Estimates for ideal, clean interfaces

1. body-centered cubic Na(100)/rhombohedral MoB₂(011̄2) interface: ML-r²SCAN+rVV10 work of separation 1.57 J/m²
2. rock-salt NbN(100)/antifluorite Na₂O(110) interface: ML-r²SCAN+rVV10 (remark: this method failed a lab check: work of separation) work of separation 1.21 J/m²
3. Pnma BaCu2Se2(101) on R-3m Sb2Te2Se(0001): ML-r²SCAN+rVV10 work of separation 0.35 J/m²
4. cubic YMg(111)/hexagonal GaN(101̄0) interface: ML-r²SCAN+rVV10 (remark: this method failed a lab check: work of separation) work of separation 2.42 J/m²
5. cubic GaAs(111)B/trigonal CaMg₂Bi₂(0001) interface: ML-r²SCAN+rVV10 work of separation 1.22 J/m²
6. hexagonal MgB₂(101̄0)/tetragonal Sr₄P₂O(110) interface: ML-r²SCAN+rVV10 (remark: this method failed a lab check: work of separation) work of separation 1.3 J/m²
7. Fm-3m Co2MnGa(100) on Pnma Sb2S3(100): ML-r²SCAN+rVV10 (remark: this method failed a lab check: work of separation) work of separation 2.04 J/m²
8. tetragonal Sn(100)/orthorhombic ZrGe₂(010) interface: ML-r²SCAN+rVV10 work of separation 1.65 J/m²
9. CsCl-type VTc(110)/hexagonal Hf(101̄1) interface: ML-r²SCAN+rVV10 work of separation 4.65 J/m²
10. cubic GaP(110)/orthorhombic CaSnO₃(001) interface: ML-r²SCAN+rVV10 work of separation 1.4 J/m²
11. hexagonal Pt₂B(101̄0)/orthorhombic NbB(010) interface: ML-r²SCAN+rVV10 work of separation 4.78 J/m²
12. P63/mmc NiSb(10-10) on Pm-3m Ti3InN(111): ML-r²SCAN+rVV10 work of separation 2.39 J/m²
13. tetragonal Pd₄S(100)/trigonal Si₃N₄(101̄0) interface: ML-r²SCAN+rVV10 (remark: this method failed a lab check: work of separation) work of separation 2.36 J/m²
14. I41/amd YSi2(001) on P63mc InN(10-10): ML-r²SCAN+rVV10 (remark: this method failed a lab check: work of separation) work of separation 1.94 J/m²
15. bcc Cr(100)/orthorhombic Cu₂ZnSiS₄(010) interface: ML-r²SCAN+rVV10 (remark: this method failed a lab check: work of separation) work of separation 1.45 J/m²
16. full-Heusler Co₂MnGe(110)/rhombohedral KLaTe₂(101̄4) interface: ML-r²SCAN+rVV10 (remark: this method failed a lab check: work of separation) work of separation 1.16 J/m²